Estimates, from a fitted model

Columns: ML-estimated lattice thermal conductivity [W/(m K)]; ML-estimated bulk modulus [GPa]; ML-estimated thermal conductivity [W/(m K)]; ML-estimated Debye temperature [K]
CuGaLa: 2.7, 64, 7.4, 230
Ta0.81Co0.8Fe0.2Sb: 2.4, 160, 2.36, 310
Eu0.96Os0.08Fe3.92Sb11.94: 1.6, 90, 1.72, 280
FeAs2Se: 6.8, 74, 6.2, 320
VGeCo2: 13, 210, 15.3, 380
Mn1.09Fe1.91P: 9, 170, 7.5, 470
AgTl2Sb3Te6: 0.48, 36, 0.54, 150
CuCeTe2: 1.2, 52, 1.27, 200
Ca0.98Os4P12.07Al0.01: 8, 180, 7.0, 520
Sr2MnAs2 (Cmc21): 1.9, 44, 1.96, 250
Li2Ga0.18Si0.82Se3: 2.0, 34, 1.88, 250
Y2La3Ba7O8: 2.0, 38, 1.99, 200
PtNb2O4S2: 9, 110, 6.4, 330
GeIn3SbTe7: 0.60, 28, 0.482, 160
ZrAs1.58Se0.0234S0.3666: 6.0, 120, 5.2, 370
Mn5La2Sb6: 2.3, 58, 4.67, 250
OsBa2H6: 2.8, 44, 2.40, 250
Ga5Ba5Ge: 1.0, 32, 2.98, 200
La0.91Ru3.25Os0.75P11.97 (Im-3): 8, 180, 6.9, 560
AlGeBi3Te7: 0.48, 36, 0.61, 160
CaZn2Cr3Sb8: 1.8, 70, 2.08, 240
SeGaBi: 2.6, 33, 2.58, 160
Ge0.1Te0.9Sb2Ru: 1.3, 78, 2.08, 240
caesium selenide (No. 225): 0.9, 14, 0.83, 110
TaVGe: 12, 190, 10.8, 390
Sn0.9Te0.7Pb0.3Se0.1: 0.70, 39, 0.84, 170
Ga8Sb2S15: 2.4, 32, 1.32, 260
Cu0.3Ag0.7InTe2: 1.5, 37, 1.34, 170
CrGe0.85Si0.15Te3: 1.8, 35, 1.41, 200
ordered AlSb0.8P0.2: 17, 63, 12.5, 320
Cu2NiSnTe4: 3.2, 51, 2.18, 200
BaYWO: 3.7, 64, 1.97, 190